A fitted model's guesses for possibly hypothetical materials (not calculations)

1. ZnxCd1−xSe (x = 0.3125)/CdxMg1−xSe (x = 0.6875) heterojunction on InP(001): ML-HSE06 + SOC (remark: this method failed a lab check) conduction band offset Ec(second layer) − Ec(first layer) 0.2 eV
2. InP/In0.5Al0.5As0.625P0.375 heterojunction on GaP0.375Sb0.625(001): ML-HSE06 + SOC (remark: this method failed a lab check) conduction band offset Ec(second layer) − Ec(first layer) 0.4 eV
3. InxAl1−xP (x = 0.75)/Cd0.1875Mg0.8125S0.75Te0.25 heterojunction on InP(001): ML-HSE06 + SOC (remark: this method failed a lab check) conduction band offset Ec(second layer) − Ec(first layer) 0.3 eV
4. AlAs1−xSbx (x = 0.3125)/InxAl1−xP (x = 0.875) heterojunction on InP(001): ML-HSE06 + SOC (remark: this method failed a lab check) conduction band offset Ec(second layer) − Ec(first layer) -0.3 eV
5. CdS1−xSex (x = 0.0625)/InxAl1−xAs (x = 0.25) heterojunction on InAs0.4375P0.5625(001): ML-HSE06 + SOC (remark: this method failed a lab check) conduction band offset Ec(second layer) − Ec(first layer) 0.8 eV
6. AlAs1−xSbx (x = 0.1875)/In0.875Ga0.125As0.0625P0.9375 heterojunction on In0.875Al0.125As(001): ML-HSE06 + SOC (remark: this method failed a lab check) conduction band offset Ec(second layer) − Ec(first layer) -0.4 eV
7. In0.6875Al0.3125As0.75Sb0.25/MgSe1−xTex (x = 0.375) heterojunction on GaAs(110): ML-HSE06 + SOC (remark: this method failed a lab check) conduction band offset Ec(second layer) − Ec(first layer) 0.4 eV
8. CdSe/Cd0.625Mg0.375Se on InP(001): ML-HSE06 + SOC (remark: this method failed a lab check) conduction band offset Ec(second layer) − Ec(first layer) 0.4 eV
9. CdSe/GaSb heterojunction on GaSb(001): ML-HSE06 + SOC (remark: this method failed a lab check) conduction band offset Ec(second layer) − Ec(first layer) 0.6 eV
10. GaAs1−xSbx (x = 0.375)/GaAs1−xSbx (x = 0.5) heterojunction on InAs(001): ML-HSE06 + SOC (remark: this method failed a lab check) conduction band offset Ec(second layer) − Ec(first layer) 0.1 eV
11. AlxGa1−xSb (x = 0.6875)/In0.0625Ga0.9375As0.125Sb0.875 heterojunction on InAs(001): ML-HSE06 + SOC (remark: this method failed a lab check) conduction band offset Ec(second layer) − Ec(first layer) -0.6 eV
12. In0.3125Al0.3125Ga0.375As/In0.375Ga0.625As0.0625Sb0.9375 heterojunction on InP(110): ML-HSE06 + SOC (remark: this method failed a lab check) conduction band offset Ec(second layer) − Ec(first layer) 0.2 eV
13. GaSb/In0.875Al0.125As0.8125P0.1875 on ZnTe(001): ML-HSE06 + SOC (remark: this method failed a lab check) conduction band offset Ec(second layer) − Ec(first layer) -0.7 eV
14. AlAs1−xPx (x = 0.6875)/In0.125Al0.875P0.625Sb0.375 heterojunction on GaAs(001): ML-HSE06 + SOC (remark: this method failed a lab check) conduction band offset Ec(second layer) − Ec(first layer) 0.3 eV
15. In0.1875Al0.125Ga0.6875As/In0.25Al0.75As on AlAs(001): ML-HSE06 + SOC (remark: this method failed a lab check) conduction band offset Ec(second layer) − Ec(first layer) 0.3 eV
16. Al0.6875Ga0.3125As0.4375Sb0.5625/In0.6875Ga0.3125As0.3125P0.6875 heterojunction on In0.25Al0.75As(001): ML-HSE06 + SOC (remark: this method failed a lab check) conduction band offset Ec(second layer) − Ec(first layer) -0.6 eV